Within ML-r²SCAN, Nb$_{6}$NiSn in Cmmm is found to have an ε$_{2}$^inter(3 eV) of 19.4. CaLa$_{2}$P$_{2}$ in P4/mbm was studied in ML-r2SCAN+rVV10, where its ε$_{2}$^inter(3 eV) equals 10.4.